| Compound | Symmetry | Method | Remark | Result |
|---|---|---|---|---|
| (001) Tl2ZnSnTe4 surface | I-42m, no. 121 | ML-r2SCAN+rVV10 | - | ionization potential 4.67 eV |
| V3B4 (001) [Immm]/TaP (001) [I4_1md] interface | - | ML-r2SCAN+rVV10 | this method failed a lab check | work of separation 5.18 J/m² |
| Ba2InPaO6 | Fm-3m, no. 225 | ML-r2SCAN | - | mean electron effective mass 22.4 electron masses |
| La5Ge3F | I4/mcm, no. 140 | ML-r2SCAN | without LO-TO splitting | highest zone-center phonon frequency 238 cm⁻¹ |